Estimates from a network trained on simulations for real and hypothetical materials (not simulated directly)

Si₃Sb₄O₁₂ (110) surface (I4̄3d, cubic) by an ML model of the study of adsorption in HSE06 (starting from r²SCAN's structures) => adsorption energy of S by HSE06 0.25 eV
Y(0001) on MgTiO3(0001) (ilmenite structure) by ML-r²SCAN+rVV10 with HSE06 band edges => electron barrier 0.54 eV
Ti7Si3PtWO24 (P1) by ML-r²SCAN => mean electron mass 6.7 electron masses
CsPaAt₆ (R3̄m, rhombohedral) by ML-r²SCAN, quasi-harmonic to first order => mean linear thermal expansion at 300 K by r2SCAN 26.7 10⁻⁶/K
YSc₃Hf (Pm, monoclinic) by ML-r²SCAN => bulk modulus 59 GPa
Cr (Fm-3m), dilute Mo solute by ML-r²SCAN => heat of solution from its element 0.56 eV
amorphous Zr0.7Sr0.3O1.7 on GaN by ML-r²SCAN with hybrid band edges (remark: a learned potential made the glass; this method failed a lab check) => electron barrier 1.73 eV
Pt(110) (Fm3̄m) covered by NbIr(100) (P4/mmm) by ML-r²SCAN+rVV10 (remark: this method failed a lab check) => work of separation 5.90 J/m²
amorphous Al75Ba19Ge6 oxynitride with 47% N by ML-r²SCAN (remark: a learned potential made the glass) => static dielectric constant 11.0
Ba₃YbSb₃ (I4mm, tetragonal) by ML-r²SCAN+rVV10 => estimated band gap 0.00 eV
Li₆MgPd₁₂ (R3̄, rhombohedral) by ML-r²SCAN => energy of formation -0.35 eV per atom
Y₃Mg₂Pd₃ (023) surface (Cmcm, orthorhombic) by ML-RPBE => adsorption energy of CH3 by RPBE 0.27 eV
interface of AlₓGa₁₋ₓP (x = 0.5) with GaAs₁₋ₓPₓ (x = 0.8125) (substrate: GaAs(001)) by ML-HSE06 + SOC (remark: this method failed a lab check) => hole barrier from the first layer into the second -0.38 eV
I4/mcm Hf2Si(001) on P63mc InN(10-10) by ML-r²SCAN+rVV10 with HSE06 band edges (remark: this method failed a lab check) => electron barrier -0.84 eV
RbTlSO₄ (Cmcm, orthorhombic) by ML-HSE => estimated band gap 5.03 eV
(GeO₂)₀.₅₇(SnO₂)₀.₃₂(WO₃)₀.₁₁ glass by ML-r²SCAN (remark: a learned potential made the glass) => static dielectric constant 8.9
amorphous La38Zr36Hf15W11 oxynitride with 34% N by ML-r²SCAN+rVV10 (remark: a learned potential made the glass) => Young's modulus 105 GPa
Zr₃MoPd₂ (P4/m, tetragonal) by ML-r²SCAN => estimated band gap 0.00 eV
LaNbO4 (C2/c), Ti on Nb's site by ML-r²SCAN with HSE06 band edges (remark: further charges may be stable) => transition level above valence band (0/-1) 1.08 eV
TiN(001) on InTaO4(010) (wolframite structure) by ML-r²SCAN+rVV10 with HSE06 band edges => electron barrier 1.12 eV
Pu2CoFeO6 (P21/c), (011) surface by ML-r²SCAN+U => surface energy 1.25 J/m²
CsAu₃Se₂ (P3̄m1, trigonal) by ML-r²SCAN+rVV10 => mean electron mass 0.38 electron masses
interface of InₓGa₁₋ₓAs (x = 0.1875) with InₓGa₁₋ₓAs (x = 0.875) (substrate: Si(001)) by ML-HSE06 + SOC (remark: this method failed a lab check) => electron barrier from the first layer into the second -0.42 eV
crystalline MoScN2 on amorphous Al2O3 with 2 O/nm² between them by ML-r²SCAN (remark: a learned potential made the glass) => unrelaxed work of separation 3.16 J/m²
Pt₃H₅BO₄ (P2₁/c, monoclinic) by ML-r²SCAN+rVV10 => hole mass 0.68 m_e
CdGaON (Pca2₁, orthorhombic), F on the O site (FO) by ML-r²SCAN with HSE06 band edges (remark: further charges may be stable) => transition level above valence band (+1/0) 1.61 eV
FrTaB₂O₆ (C2, monoclinic) by ML-r²SCAN => hole mass 2.51 m_e
Zn3TeO6 (Pna21) by ML-r²SCAN => mean linear thermal expansion at 300 K 8.6 ppm/K
SbIF₂ (010) surface (Pmn2₁, orthorhombic), from the bulk band edges by ML-HSE => ionization potential 6.73 eV
VS₂/1L-WS₂ junction by ML-r²SCAN+rVV10 => unrelaxed work of separation 0.32 J/m²
amorphous Sb41Al30Ti29 oxynitride with 25% N by ML-r²SCAN (remark: a learned potential made the glass) => estimated gap with tail states 2.13 eV
RuSi on amorphous Al2O3 with 7 O/nm² between them by ML-r²SCAN (remark: a learned potential made the glass; this method failed a lab check) => effective work function 5.08 eV